Throughout this document, values are a machine-learned model's estimates of what the named functional would produce, not calculations or measurements. Some random noise has been added.

In this work, the complex binding energy (isolated defects minus complex) for neutral pair from neutral constituents for the Hf–H complex (Hfᵢ–H(Si)) in diamond cubic Si at the surrogate hybrid DFT (HSE06) level is 3.1 eV.
The table lists the surrogate hybrid DFT (HSE06) Eb for neutral pair from neutral constituents (energy cost of separating the pair) for a substitutional indium dopant neighboring copper in an interstitial position in Si-I as 1.27 eV.
Property: E_bind (energy cost of separating the pair) for neutral pair from neutral constituents; system: a vacancy of Si next to Sr on Ge's site in zinc-blende SiGe (F-43m, an ordered alloy); surrogate hybrid DFT (HSE06) value: 2.83 eV.
Surrogate hybrid DFT (HSE06) | Na_i–Sn_Si in zinc blende SiGe (F-43m, ordered alloy) | binding energy of the complex (energy released on pairing) for neutral defects | about 0.4 eV
The surrogate hybrid DFT (HSE06) data give the cumulative binding energy for a dopant-vacancy complex of composition SbZn3V in elemental silicon (remark: all defects neutral) as 7.4 eV.
For reference, the surrogate hybrid DFT (HSE06) incremental binding energy (separate cluster and interstitial minus the combined complex, all neutral) for an extra Au atom between lattice sites attached to a dopant-vacancy complex of composition Te4V in diamond cubic Si is 1.04 eV.
The value we adopt for the surrogate hybrid DFT (HSE06) interstitial trapping energy (energy before capture minus energy after, neutral charge states throughout) of silicon-I containing an interstitial S atom attached to a vacancy whose nearest neighbours include three Ge is 4.70 eV.
Within surrogate hybrid DFT (HSE06), the capture energy (drop in energy on adding one neutral interstitial to the neutral cluster) for an extra W atom between lattice sites bound to a complex of one vacancy and three B on adjoining lattice sites in diamond-cubic Ge (No. 227) comes to 5.1 eV.
In surrogate hybrid DFT (HSE06), the binding energy Eb for neutral pair from neutral constituents (positive if bound) associated with Zr on Si's site next to interstitial S in zinc-blende SiGe (F-43m, an ordered alloy) is 2.2 eV.
If surrogate hybrid DFT (HSE06) is used for Cu on Si's site next to Zn on Si's site in diamond cubic Si (Fd-3m), the resulting binding energy E_b (positive means attraction) for neutral pair from neutral constituents is 1.07 eV.
For a vacant site bordered by one In and three Be in substitutional positions in diamond-cubic Ge (Fd-3m), the total binding energy (energy released on assembling the neutral cluster from isolated neutral defects) at the surrogate hybrid DFT (HSE06) level of theory is about 2.54 eV.
The total association energy (energy released when the vacancy and all dopants come together, all species neutral) that surrogate hybrid DFT (HSE06) assigns to the vacancy-dopant cluster Al2Si2V in diamond-cubic germanium is about 0.88 eV.
Our surrogate hybrid DFT (HSE06) estimate of the binding energy (positive if they attract) (between neutral defects) for Ta in an interstitial position neighboring a S substitutional in α-germanium is about 2.0 eV.
The surrogate hybrid DFT (HSE06) value of the binding energy E_b (neutral defects, > 0 is attractive) for the Zn_{i}–Be_{Ge} pair in zinc-blende SiGe (an ordered alloy) is 2.1 eV.
